# Values estimated by a neural network

Compound, Symmetry, Method, Remark, Result
Hf₃Zn₃C (1 1 0) surface, "Fd-3m, cubic", ML-r²SCAN, -, work function 3.73 eV
Ir (111)/ZnO (11−20), -, ML-r2SCAN+rVV10, this method failed a lab check, work of separation 1.59 J/m²